These calculated values have been blurred a little, so none is exact.

For the InS(010)/cubic C(111) interface, approximate r²SCAN+rVV10 with HSE06 band edges gives the valence offset (film less substrate) as about 0.55 eV.
If you need the upper bound on the migration barrier (in all three dimensions) for Mg migration by the vacancy mechanism in ZnO (P63mc, wurtzite, on Zn's site, paired with a vacancy of Zn, charge -2), approximate DFT (r2SCAN) gives about 1.0 eV.
Evaluating the hole barrier from the first layer into the second for Ge/GaAs0.0625P0.75Sb0.1875 on GaAs(110) with approximate HSE06 with spin–orbit coupling gives about 0.71 eV.
Entry for F as an interstitial at the interface of In0.5Al0.5P on In0.5Ga0.5P(001) (1.55×10¹⁴ per cm²): approximate DFT (r2SCAN) energy relative to the main interface site (as an interstitial, in the interior of In0.5Ga0.5P) = about 0.6 eV.
For a NbSb₂(001)/CaPdF₆(011̄2) Schottky contact (remark: this method failed a lab check: a barrier's change between two metals on one substrate), we find the approximate r²SCAN+rVV10 with HSE06 band edges electron barrier to be 1.37 eV.
Going by approximate r²SCAN (VASP, on a learned potential's structure, cutoff ev: 450, mesh ang: 32, semicore: True), the segregation energy per defect for W Σ3(112) with substitutional Si at the compressed GB site should be about -0.67 eV.
Density functional theory with approximate hybrid DFT (HSE06) puts the segregation energy (from the interior of AlN) for the AlN/GaN(0001) heterostructure with an interfacial N atom replaced by C (2.85×10¹⁴ per cm²) at -0.85 eV.
Q: What is the approximate DFT (r2SCAN) segregation energy (from the interior of GaAs) for Sb in place of As at the interface of In0.25Ga0.75As on GaAs(001) (0.78×10¹⁴ per cm²)? A: 0.01 eV.
Approximate hybrid DFT (HSE06) predicts the migration barrier (within the (0 0 1) plane) for diffusion of interstitial Ga in rhombohedral YOF (No. 166, triply positive) (remark: In r2SCAN a form with the displaced host atom further from the guest, or the host further rearranged, lies up to 0.4 eV below the lowest compact form; In r2SCAN the search met a form with two or more host atoms on other elements' sites, 2.1 eV under the path's top) to be about 1.72 eV.
